Within ML-r²SCAN, Ge2Se3Cl2 (P6_3, #173) is found to have an optical dielectric constant calculated with r2SCAN of 4.2.
Bi3Ta3S2O10 (Cmmm, #65) was studied in ML-r²SCAN, where its optical dielectric constant calculated with r2SCAN equals 7.6.
Within ML-HSE06, on the structure from r2SCAN+U, scheelite-type lutetium orthoarsenate is found to have an electronic dielectric constant of 3.6.
Within ML-HSE, BaSrSeS (R3m, #160) is found to have an electronic dielectric constant of 4.5.
V2Si2O7 (P-1, #2) was studied in ML-HSE, where its electronic dielectric constant equals 3.5.
GaTi2Sc4La2Cs3S16 (P-1, #2) was studied in ML-HSE, where its electronic dielectric constant equals 5.1.
Within ML-r²SCAN, elemental nitrogen (R-3m, #166) is found to have an optical dielectric constant calculated with r2SCAN of 2.2.
dieuropium trioxide (Cmc2_1, #36) was studied in ML-GGA-PBEsol, where its electronic dielectric constant equals 5.6.
Within ML-HSE, Na2Ni(SO4)2·2H2O (P-1, #2) is found to have an electronic dielectric constant of 2.4.
Within ML-r²SCAN, Hf2PbO6 (P321, #150) is found to have an electronic dielectric constant of 5.0.
Within ML-r2SCANh, Ti3Bi2La2O12 (Fmm2, #42) is found to have an electronic dielectric constant of 5.4.
Within ML-HSE, AlGa2CaON3 (R3m, #160) is found to have an electronic dielectric constant of 4.5.
MnSrF6 (R-3, #148) was studied in ML-HSE, where its electronic dielectric constant equals 2.3.
Co4La2Ba6O15 (Cc, #9) was studied in ML-HSE, where its electronic dielectric constant equals 4.3.
Within ML-r²SCAN, GaAl2Ba6Sb3Te15 (R3, #146) is found to have an optical dielectric constant calculated with r2SCAN of 9.
Within ML-r²SCAN, Sr2TlGaAsRhS6 (P-1, #2) is found to have an electronic dielectric constant of 6.9.
La6Pr3SiAuS16 (Pm, #6) was studied in ML-HSE, where its electronic dielectric constant equals 6.5.
In2Rb4S5 (P-1, #2) was studied in ML-r²SCAN, where its optical dielectric constant calculated with r2SCAN equals 3.7.
Within ML-r²SCAN, NiSiTe3 (R-3, #148) is found to have an optical dielectric constant calculated with r2SCAN of 15.
GaAsO3 (C2/c, #15) was studied in ML-HSE, where its electronic dielectric constant equals 3.6.
KInI3 (P-3) was studied in ML-HSE, where its electronic dielectric constant equals 3.9.
beryllium orthosilicate (I-42d, #122) was studied in ML-r²SCAN, where its optical dielectric constant calculated with r2SCAN equals 2.9.
Within ML-r²SCAN, Cd2Rb2O3 (Cm, #8) is found to have an optical dielectric constant calculated with r2SCAN of 4.0.
In10Zn2SiAs2Te13 (P1, #1) was studied in ML-r²SCAN, where its optical dielectric constant calculated with r2SCAN equals 9.